Estimated by a model fitted to DFT

α-Al2O3, Li_Al-K_i complex; ML-HSE06 (remark: shallow levels aren't counted); ε(0/-1) above the valence band maximum: 1.17 eV
β-Ga2O3, C-on-O substitution directly beside one Y atom in place of a host Ga atom; ML-HSE06 (remark: shallow levels aren't counted); ε(+2/+1) referenced to the valence band edge: 2.43 eV
diamond cubic Si (Fd-3m), P on Si's site next to interstitial K; ML-estimated HSE06 (remark: shallow levels aren't counted); position of the +2/0 level above the VBM: 0.88 eV
baddeleyite (ZrO2), In_Zr substitutional defect as a nearest neighbour of a single Be atom replacing Zr; estimated HSE06 (remark: shallow levels aren't counted); 0/-1 level, VBM-referenced: 1.05 eV
crystalline InGaZnO4, with Ga and Zn ordered in rows, Nb-on-In substitution with the O interstitial as its nearest neighbour; ML-HSE06 (remark: shallow levels aren't counted); +2/0 level, VBM-referenced: 1.87 eV
monoclinic HfO₂ (P2₁/c), Sc substitutional on Hf next to interstitial vanadium; ML-HSE06 (remark: shallow levels aren't counted); transition level above valence band (0/-1): 4.3 eV
2H-MoS2, Ga substituting for Mo paired with O at a S site; ML-predicted HSE06 (remark: shallow levels aren't counted); transition level above valence band (0/-1): 0.18 eV
alpha-quartz SiO2 (P3221), V_Si-K_i pair; ML-estimated HSE06 (remark: shallow levels aren't counted); ε(-1/-2) − E_V: 4.85 eV
hexagonal La2O3, F on O's site next to Re on La's site; ML-predicted HSE06 (remark: shallow levels aren't counted); 0/-1 ionization level above the VBM: 4.49 eV
4H-SiC (P63mc), first-neighbour pair formed by Be at an interstitial site and a single Mg atom replacing Si; surrogate HSE06 (remark: shallow levels aren't counted); transition level above valence band (+1/0): 0.22 eV
alpha-GaN, P on N's site next to Re on Ga's site; ML-estimated HSE06 (remark: shallow levels aren't counted); 0/-1 level relative to the VBM: 2.99 eV
HfZrO4 (Pc), V_Zr-V_Zr pair, an ordered alloy; ML-predicted HSE06 (remark: shallow levels aren't counted); energy of the -1/-2 transition above the valence band top: 1.57 eV